Machine-learning estimates, not calculations

{"formula": "ceria (CeO2)", "case": "nearest-neighbor pair of a Si_O substitution and a Mg atom occupying a Ce site", "xc": "ML-predicted HSE06", "binding energy (positive if they attract) (Mg_Ce(-2) + Si_O(+6) → Mg_Ce–Si_O(+4)) [eV]": 3.42}
{"formula": "ZrO2", "sg": "P42/nmc", "case": "Si migration by the vacancy mechanism, tetragonal, on Zr's site, paired with a vacancy of Zr, charge -4", "xc": "ML-estimated HSE06", "energy barrier for diffusion (excluding formation) [eV]": 3.44}
{"formula": "monoclinic HfO2", "sg": "P21/c", "case": "Te on O's site next to interstitial vanadium (V, which isn't a vacancy)", "xc": "ML-estimated HSE06", "pair binding energy (positive = bound) for Te_O⁰ + vanadium_i⁺² → (Te_O-vanadium_i)⁺² [eV]": 0.53}
{"formula": "wurtzite AlN", "case": "Sc occupying one Al site as a nearest neighbour of the Al-on-N substitution", "xc": "surrogate HSE06", "pair binding energy (Al_N(-2) + Sc_Al(0) → Al_N–Sc_Al(-2)) [eV]": 0.49}
{"formula": "h-BN", "sg": "P63/mmc", "case": "C at a B site paired with Cl replacing a N atom", "xc": "surrogate HSE06", "E_B (neutral) [eV]": 1.85}
{"formula": "2H-MoS2", "case": "single Nb atom replacing Mo immediately neighbouring one Ga atom in place of a host Mo atom", "xc": "ML-estimated HSE06", "association energy for Ga_Mo(0) + Nb_Mo(-1) → Ga_Mo–Nb_Mo(-1) [eV]": 0.06}
{"formula": "cubic Y2O3", "case": "single Nb atom replacing Y with an interstitial Ni atom as its nearest neighbour", "xc": "estimated HSE06", "binding energy (positive if they attract) (between neutral defects) [eV]": 0.61}
{"formula": "anatase TiO2", "case": "nearest-neighbour configuration of Ti on the O sublattice and the Ge_Ti substitutional defect", "xc": "ML-HSE06", "pair binding energy (Ge_Ti(0) + Ti_O(+2) → Ge_Ti–Ti_O(+2)) [eV]": 0.88}
{"formula": "La2O3", "sg": "P-3m1", "case": "vacancy-assisted Cl on O sites (with V_O) in the -1 charge state, hexagonal", "xc": "estimated r2SCAN", "migration barrier [eV]": 2.66}
{"formula": "rock-salt MgO", "case": "nearest-neighbor pair of tellurium at an oxygen site and gallium in place of one magnesium atom", "xc": "estimated HSE06", "remark": "shallow levels aren't counted", "distance of the +5/+3 level below the conduction band [eV]": 6.43}
{"formula": "zinc-blende BAs", "case": "As on B's site next to interstitial Na", "xc": "ML-HSE06", "binding energy with pair and constituents neutral [eV]": 0.49}
{"formula": "Si", "sg": "Fd-3m", "case": "C migration by the vacancy mechanism, diamond-cubic, on Si's site, paired with a vacancy of Si, charge -2", "xc": "ML-predicted r2SCAN", "activation energy for migration [eV]": 2.57}
{"formula": "Ga2O3", "sg": "C2/m", "case": "vacancy-mediated Zn diffusion, β-phase, on Ga's site, paired with a vacancy of Ga, charge -3", "xc": "ML-estimated r2SCAN", "kinetic barrier to long-range diffusion [eV]": 2.12}
{"formula": "rhombohedral LiTaO3", "case": "mobile interstitial Ni carrying total charge +3", "xc": "estimated r2SCAN", "migration energy [eV]": 1.78}
{"formula": "In2O3", "case": "interstitial Ta atom in the +3 charge state, bixbyite", "xc": "ML-r2SCAN", "kinetic barrier to long-range diffusion [eV]": 1.71}
{"formula": "rutile SnO2", "sg": "P42/mnm", "case": "As_Sn-Zn_Sn pair", "xc": "surrogate HSE06", "remark": "shallow levels aren't counted", "+2/+1 thermodynamic level (from VBM) [eV]": 0.09}